Output of a DFT surrogate for materials that may not exist (not first-principles results).

Compound & Method & Remark & Energy of formation [eV atom⁻¹] \\
\hline
amorphous Se$_{0.46}$Ge$_{0.42}$Sn$_{0.12}$ & ML-r²SCAN+rVV10 & a learned potential made the glass & -0.15 \\
amorphous Si$_{0.51}$Zn$_{0.33}$Mg$_{0.16}$O$_{x}$ & ML-r²SCAN+rVV10 & a learned potential made the glass & -2.60 \\
amorphous Fe$_{0.42}$Mn$_{0.4}$B$_{0.18}$ & ML-r2SCAN & a learned potential made the glass & 0.10 \\
amorphous Ni59Y22Bi11Zr8 oxide & ML-r²SCAN+rVV10 & a learned potential made the glass & -2.31 \\
amorphous hafnium magnesium aluminum oxynitride (Hf$_{0.79}$Mg$_{0.11}$Al$_{0.1}$O$_{1.479}$N$_{0.241}$) & ML-r²SCAN+rVV10 & a learned potential made the glass & -3.32 \\
amorphous Zn64Ag18Zr16In2 oxide & ML-r²SCAN+rVV10 & a learned potential made the glass & -1.85 \\
amorphous La$_{0.48}$Ti$_{0.34}$Sc$_{0.18}$O$_{x}$ & ML-r²SCAN+rVV10 & a learned potential made the glass & -3.66 \\
amorphous GaAlInO$_{x}$ (Ga:Al:In = 48:27:25) & ML-r²SCAN+rVV10 & a learned potential made the glass & -2.26 \\
amorphous La$_{0.48}$Zr$_{0.3}$Mg$_{0.11}$Ba$_{0.11}$O$_{x}$ & ML-r²SCAN+rVV10 & a learned potential made the glass & -3.57 \\
amorphous P96Al4 oxide & ML-r²SCAN+rVV10 & a learned potential made the glass & -2.24 \\
amorphous La$_{0.69}$Bi$_{0.21}$Zr$_{0.1}$O$_{x}$ & ML-r²SCAN+rVV10 & a learned potential made the glass & -3.19 \\
amorphous silicon lanthanum oxynitride (Si$_{0.71}$La$_{0.29}$O$_{1.693}$N$_{0.108}$) & ML-r²SCAN+rVV10 & a learned potential made the glass & -3.10 \\
amorphous Ta$_{0.67}$Fe$_{0.2}$B$_{0.13}$ & ML-r2SCAN & a learned potential made the glass & 0.04 \\
amorphous tantalum zirconium boron oxynitride (Ta$_{0.59}$Zr$_{0.26}$B$_{0.15}$O$_{0.867}$N$_{0.902}$) & ML-r²SCAN+rVV10 & a learned potential made the glass & -2.17 \\
amorphous Mg59As21Sn20 oxide & ML-r²SCAN+rVV10 & a learned potential made the glass & -2.34 \\
amorphous lanthanum boron oxynitride (La$_{0.53}$B$_{0.47}$O$_{0.879}$N$_{0.414}$) & ML-r²SCAN+rVV10 & a learned potential made the glass & -2.67 \\
amorphous hafnium aluminum silicon oxynitride (Hf$_{0.42}$Al$_{0.3}$Si$_{0.28}$O$_{1.536}$N$_{0.209}$) & ML-r²SCAN+rVV10 & a learned potential made the glass & -3.09 \\
amorphous Ta$_{0.5}$Zr$_{0.34}$Ti$_{0.16}$O$_{x}$ & ML-r²SCAN+rVV10 & a learned potential made the glass & -3.27 \\
amorphous Ti59Ga41 oxide & ML-r²SCAN+rVV10 & a learned potential made the glass & -2.82 \\
amorphous Se$_{0.51}$Ga$_{0.29}$Si$_{0.2}$ & ML-r²SCAN+rVV10 & a learned potential made the glass & -0.39 \\
amorphous hafnium zirconium oxynitride (Hf$_{0.55}$Zr$_{0.45}$O$_{1.455}$N$_{0.364}$) & ML-r²SCAN+rVV10 & a learned potential made the glass & -3.27 \\
amorphous Sb$_{0.65}$Si$_{0.17}$S$_{0.16}$Se$_{0.02}$ & ML-r²SCAN+rVV10 & a learned potential made the glass & 0.01 \\
amorphous Sb$_{0.59}$Te$_{0.34}$Se$_{0.07}$ & ML-r²SCAN+rVV10 & a learned potential made the glass & 0.03 \\
amorphous silicon aluminum boron oxynitride (Si$_{0.46}$Al$_{0.35}$B$_{0.19}$O$_{0.692}$N$_{0.692}$) & ML-r²SCAN+rVV10 & a learned potential made the glass & -1.97 \\
amorphous P89Y5Pd6 & ML-r2SCAN & a learned potential made the glass & -0.13 \\
amorphous Si40C31La29 oxide & ML-r²SCAN+rVV10 & a learned potential made the glass & -3.03 \\
amorphous Si87Sb13 oxide & ML-r²SCAN+rVV10 & a learned potential made the glass & -2.76 \\
amorphous Sb$_{0.63}$Te$_{0.25}$In$_{0.12}$ & ML-r²SCAN+rVV10 & a learned potential made the glass & 0.00 \\
amorphous B$_{0.78}$Ge$_{0.22}$O$_{x}$ & ML-r²SCAN+rVV10 & a learned potential made the glass & -2.33 \\
amorphous Ta$_{0.65}$Ba$_{0.18}$W$_{0.17}$O$_{x}$ & ML-r²SCAN+rVV10 & a learned potential made the glass & -2.96 \\
amorphous Te$_{0.66}$Ge$_{0.27}$Se$_{0.07}$ & ML-r²SCAN+rVV10 & a learned potential made the glass & 0.05 \\
amorphous Nb$_{0.65}$La$_{0.22}$Si$_{0.13}$O$_{x}$ & ML-r²SCAN+rVV10 & a learned potential made the glass & -3.08 \\